Machine-learning estimates, not calculations

When Zr5Te6(10-11) (P-3m1) on Cu2CdGeTe4(001) (I-42m) is calculated with ML-estimated r²SCAN+rVV10 (remark: this method failed a lab check: work of separation), the separation work is 0.64 J/m2.
When I4/mmm Rb2HgO2(001) on Fm-3m Xe(100) is calculated with ML-estimated r²SCAN+rVV10, the separation work is 0.1 J/m2.
We ran ML-estimated r²SCAN+rVV10 on HoTe(100) (Fm-3m) on HfS2(0001) (P-3m1) (remark: this method failed a lab check: work of separation) and found that its separation work is 0.7 J/m2.
When V(110) (Im-3m) on Na2HgO2(110) (I4/mmm) is calculated with ML-estimated r²SCAN+rVV10 (remark: this method failed a lab check: work of separation), the separation work is 4.5 J/m2.
When PtAl(110) (P213) on Co2Si(100) (Pnma) is calculated with ML-estimated r²SCAN+rVV10, the separation work is 3.99 J/m2.
When MoSi2(110) (I4/mmm) on CaO2H2(0001) (P-3m1) is calculated with ML-estimated r²SCAN+rVV10 (remark: this method failed a lab check: work of separation), the separation work is 0.51 J/m2.
We ran ML-estimated r²SCAN+rVV10 on Ba3SnO(111) (Pm-3m) on CaMoO4(112) (I41/a) (remark: this method failed a lab check: work of separation) and found that its separation work is 1.11 J/m2.
We ran ML-estimated r²SCAN+rVV10 on FeB(210) (Pnma) on Na(100) (Im-3m) and found that its separation work is 1.23 J/m2.